Neural-network predictions for real and hypothetical materials.

Ti₄Rb₂K₄Te₄O₉ [P2₁/c, monoclinic]
functional: ML-r2SCAN with spin–orbit coupling
r2SCAN band gap with spin-orbit coupling: 1.32 eV

CsZrIO6 [P21/m]
functional: ML-r2SCAN with spin–orbit coupling
r2SCAN band gap with spin-orbit coupling: 2.98 eV

Al8Cu2Te13 [C2/m]
functional: ML-r2SCAN with spin–orbit coupling
r2SCAN band gap with spin-orbit coupling: 0.87 eV

B6P [Cmce]
functional: ML-r2SCAN with spin–orbit coupling
r2SCAN band gap with spin-orbit coupling: 2.79 eV